Estimates, from a fitted model

For each compound: ML-estimated band gap [eV]; ML-estimated thermal conductivity [W/m·K]; ML-estimated bulk modulus [GPa]; ML-estimated highest zone-centre phonon frequency [cm⁻¹]; ML-estimated linear thermal expansion coefficient [×10⁻⁶ K⁻¹]
Eu₀.₉₅Zn₂P₁.₆Sb₀.₄ = 0.96 2.74 60 281 12.2
Na6Hg0.6Zn0.4Se4 = 2.35 1.20 27.6 244 25.2
Ag₂SiGa₂Se₆ = 2.33 0.51 42.7 430 9.1
Nd₀.₉₂Eu₀.₀₈C₆N₉ = 3.54 4.97 36.0 2535 13.7
CuO₆Sr₃Zr = 2.19 1.68 116 680 10.9
Na3As0.2P0.8S2Se2 = 2.73 0.83 24.9 526 32.2
BaHf₂Se₅ = 1.27 0.90 48.5 237 12.0
Hg₃PSe₄Br = 2.25 0.395 28.5 425 23.6
Ge₀.₈₅Si₀.₁₅PbS₃ = 2.36 0.75 29.3 546 13.1
RbMn(BO2)3 = 4.62 2.79 59 1544 14.0
SnTe₀.₈Se₀.₂ = 0.21 1.56 40.7 69.9 19.4
Na₇P₃S₁₁ = 3.47 1.29 24.0 599 29.7
NdV₀.₁Cr₀.₉TeO₆ = 2.45 3.92 140 749 6.1
CsSmSiSe₄ = 2.66 0.74 21.7 422 19.1
Ba0.4Pb2.6MgNb2O9 (Pm-3m) = 3.45 1.27 99 787 8.0
Na0.16Li7.84TeN2 = 2.82 2.17 46.8 647 24.0
BaFe₂Te₂O = 0.65 1.52 38.4 512 13.9
Al₆Fe₃Ag₂SeS₁₂ = 1.97 1.74 58 473 7.5
CsH₂Cl₃O₉ = 7.77 1.10 13.8 1715 49.1
SnSe₁.₈S₀.₂ = 1.24 2.99 33.7 295 12.1
CdS₀.₆Te₀.₄ (#216) = 1.66 3.11 54 277 4.5
VAg₃Se₄ = 1.06 0.75 23.9 342 14.2
LiIn₀.₉₈Al₀.₀₂I₄O₁₂ = 4.27 1.13 31.5 835 25.9
K₀.₃Na₀.₇FeS₂ = 1.20 3.20 29.6 407 20.1